Surrogate-model predictions

With surrogate HSE06, we obtain for Ta on Hf's site next to interstitial Cr in HfO2 (Pca21) a Fermi-level-dependent binding energy at mid-gap of 0.1 eV. With surrogate HSE06, we obtain for substitutional Cl on the O sublattice next to Nb substituting for Zr in monoclinic ZrO2 (P21/c) a pair binding energy at total charge 0 of 0.64 eV. With estimated HSE06, we obtain for a Ga_O substitution paired with a H interstitial in HfZrO4 (Pc) (an ordered alloy) a binding energy (positive if they attract) (Ga_O(-1) + H_i(-1) → Ga_O–H_i(-2)) of 0.82 eV. With ML-hybrid DFT (HSE06), we obtain for the complex formed by selenium on a lattice site and interstitial vanadium in silicon (Si) a binding energy E_b for neutral defects (positive means attraction) of 1.23 eV. Calculations on a complex of substitutional C on the N sublattice and substitutional P on the Ga sublattice in wurtzite GaN (P63mc) with ML-HSE06 yield an energy lowering upon pairing, C_N(-1) + P_Ga(+2) → C_N–P_Ga(+1) of 1.74 eV. Calculations on the F_i-N_i pair in α-quartz SiO2 with ML-predicted HSE06 yield a binding energy (positive if they attract) (Fermi level at mid-gap) of 1.32 eV. With estimated HSE06, we obtain for interstitial O immediately neighbouring the H interstitial in zinc-blende GaAs a E_B (neutral) of 0.46 eV. With ML-HSE06, we obtain for the nearest-neighbour pair of the Ni interstitial and one Hf atom in place of a host In atom in bixbyite In2O3 a binding energy (positive if they attract) (Fermi level at the host's own trapped hole's level) of -0.85 eV. With surrogate HSE06, we obtain for the Sn_B-Cr_i complex in bulk hexagonal BN a stabilization energy of the pair in Sn_B(+1) + Cr_i(+1) → Sn_B–Cr_i(+2) of -0.44 eV. With estimated HSE06, we obtain for Be on Hf's site next to C on O's site in hafnon, HfSiO4 a stabilization energy of the pair in Be_Hf(-2) + C_O(-1) → Be_Hf–C_O(-3) of -0.52 eV. With estimated HSE06, we obtain for Cl replacing an O atom paired with substitutional Te on the O sublattice in α-Al2O3 an energy lowering upon pairing, Cl_O(+1) + Te_O(0) → Cl_O–Te_O(+1) of 0.53 eV. Calculations on a complex of Mn at a Ga site and Sb in place of one Zn atom in InGaZnO4 (P2/m) (an ordered alloy) with ML-HSE06 yield a binding energy (positive if they attract) (between neutral defects) of 0.17 eV. With ML-estimated HSE06, we obtain for Ge substituting for In beside Be on the Ga site in CuAu-type InGaAs2 (an ordered alloy) a binding energy at E_F = the valence band's top of 0.23 eV. Calculations on the O_Ge substitutional defect and P on the Si sublattice side by side in zinc-blende SiGe (F-43m) (an ordered alloy) with ML-predicted HSE06 yield a Fermi-level-dependent binding energy at mid-gap of 1.05 eV. With surrogate HSE06, we obtain for the Y_C-Be_i complex in 4H-SiC (P63mc) a binding energy (positive if they attract) (between neutral defects) of 1.79 eV. Calculations on the Ga_Al-In_Al complex in wurtzite AlN (P63mc) with estimated HSE06 yield a binding energy associated with Ga_Al(0) + In_Al(0) → Ga_Al–In_Al(0) of -0.01 eV.